Task: estimate the ML-r2SCAN+U+rVV10 result for CoOHBr (space group No. 186).
Answer: hole mass 2.48 m_e

Q: What does ML-r2SCAN+rVV10 give for MgCdS2 (space group No. 62)?
A: The hole mass is 1.25 m_e.

Q: What does ML-r2SCAN+rVV10 give for BeScInTe3 (space group I213)?
A: The hole mass is 0.42 m_e.

Q: What does ML-r2SCAN+rVV10, averaged at 300 K give for Sc2BaF8 (space group No. 5)?
A: The mean hole mass is 12.8 mₑ.

Q: What does ML-DFT (r2SCAN) give for HfAl2CaO6 (space group No. 4)?
A: The hole mass is 3.8 m_e.

Task: estimate the ML-r2SCAN+rVV10 result for ZnNaAsS4 (space group No. 82).
Answer: hole mass 1.63 m_e

Q: What does ML-DFT (r2SCAN) give for MnSr2O3 (space group No. 71)?
A: The hole mass is 3.7 m_e.

Q: What does ML-r2SCAN+rVV10 give for Na2Ba3NpS6 (space group C2/m)?
A: The hole mass is 9.1 m_e.

Task: estimate the ML-DFT (r2SCAN) result for Mo5Zn4CuCd10O30 (space group No. 12).
Answer: hole mass 10.3 m_e

Task: estimate the ML-HSE06 with spin-orbit coupling where it matters, averaged at 300 K, over all directions result for AlNa3Te3 (space group No. 64).
Answer: mean hole mass in HSE06 1.16 mₑ

Task: estimate the ML-r2SCAN+rVV10 result for C2H8N6O2 (space group No. 33).
Answer: hole mass 7.3 m_e

Q: What does ML-r2SCAN, averaged at 300 K, over all directions give for YSb15O24 (space group Pm)?
A: The mean hole mass is 5.6 mₑ.